Machine-learning estimates, not calculations

HfO2 (P21/c), Se migration by the vacancy mechanism, monoclinic, on O's site, paired with a vacancy of O, charge +2 by ML-estimated r2SCAN meta-GGA -> migration barrier 2.76 eV